Approximate values from a learned model for materials that may not exist

When triclinic Pr14V8Bi7O15 (-311) (P1, #1) is calculated with an ML model of the study of adsorption in HSE06 (starting from r2SCAN's structures), the adsorption energy E_ads of O at the HSE06 level is -1.91 eV.

When Ba2RuN3 (Pbam) is calculated with ML-r2SCAN meta-GGA, the Drude plasma energy ħΩ_p is 1.63 eV.